These calculated values have been blurred a little, so none is exact

W on Hf's site next to interstitial H in monoclinic HfO2 (space group P21/c) was studied in approximate hybrid DFT (HSE06), where its (2+/+) double donor level above the valence band equals 3.6 eV.